Estimated by a model fitted to DFT

When a nearest-neighbor pair of a Na atom occupying a Zn site and a K atom occupying a Zn site in wurtzite ZnO is calculated with surrogate HSE06, the binding energy (positive if they attract) (between neutral defects) is 1.15 eV.

When a single N atom replacing O directly beside Ge substituting for Hf in Hf0.5Zr0.5O2 in hafnia's polar orthorhombic form, with Hf and Zr in alternate (001) planes is calculated with surrogate HSE06 (remark: shallow levels aren't counted), the thermodynamic -1/-3 level above the valence band is 4.66 eV.

When a Cl atom at an interstitial site beside a Sc atom occupying a Si site in 4H-SiC [P63mc] is calculated with estimated HSE06, the fixed-charge binding energy (q = +1) is 0.97 eV.

We ran ML-predicted HSE06 on Ba in place of one In atom paired with Be at an In site in bixbyite In2O3 and found that its reaction energy gain for Ba_In(-1) + Be_In(+1) → Ba_In–Be_In(0) is 1.62 eV.

We ran ML-estimated HSE06 on the nearest-neighbour configuration of the Cd_Ga substitutional defect and the S-on-O substitution in β-Ga2O3 (remark: shallow levels aren't counted) and found that its ε(+1/-1) above the valence band maximum is 2.01 eV.

When one F atom in an interstitial position adjacent to a single Na interstitial in α-quartz SiO2 is calculated with ML-estimated HSE06, the complex binding energy, F_i(0) + Na_i(+1) → F_i–Na_i(+1) is 0.25 eV.

We ran estimated HSE06 on the 1NN complex of substitutional Ga on the S site with a single B atom replacing Zn in sphalerite (ZnS) and found that its binding energy (positive if they attract) (B_Zn(+1) + Ga_S(-1) → B_Zn–Ga_S(0)) is 1.4 eV.

We ran ML-predicted HSE06 on F on Si's site next to interstitial Li in silicon and found that its binding energy (positive if they attract) (F_Si(-1) + Li_i(+1) → F_Si–Li_i(0)) is 1.37 eV.

When a single N interstitial and a single O vacancy on neighbouring sites in monoclinic ZrO2 is calculated with ML-HSE06 (remark: shallow levels aren't counted), the position of the +4/+3 level above the VBM is 1.4 eV.

When a complex of iron substituting for hafnium and substitutional tantalum on the hafnium sublattice in monoclinic HfO2 [P21/c] is calculated with ML-HSE06, the binding energy (positive if they attract) (between neutral defects) is 3.74 eV.

We ran ML-predicted HSE06 on the first-neighbour pair formed by substitutional I on the As site and the In-on-Ga substitution in zinc-blende GaAs [F-43m] and found that its binding energy with pair and constituents neutral is 0.17 eV.

We ran ML-HSE06 on the nearest-neighbour pair of Si on the As sublattice and F at an interstitial site in zinc-blende BAs and found that its binding energy with the Fermi level at mid-gap is 0.23 eV.

We ran ML-HSE06 on a complex of a single Na interstitial and a single B interstitial at nearest-neighbour separation in bulk hexagonal BN (remark: shallow levels aren't counted) and found that its thermodynamic +2/+1 level above the valence band is 2.29 eV.

When interstitial As atoms in the +3 charge state in ZnTe [F-43m] (zinc-blende) is calculated with estimated r2SCAN, the rate-limiting migration barrier is 1.07 eV.

When interstitial C next to interstitial Co in theta-Al2O3 [C2/m] is calculated with ML-HSE06 (remark: shallow levels aren't counted), the E(+2/+1) − E_VBM is 2.32 eV.

We ran surrogate r2SCAN on Bi hopping via vacancies in C [Fd-3m] (diamond-cubic, on C's site, paired with a vacancy of C, charge +1) and found that its rate-limiting migration barrier is 11.2 eV.